formula, symmetry, method, spectral extent of optical hyperbolicity [eV]
CeHfNi2, "Amm2, #38", ML-DFT-r2SCAN, 0.00
Sc4Ga8Cu2NiPt, Amm2, ML-DFT-r2SCAN, 0.00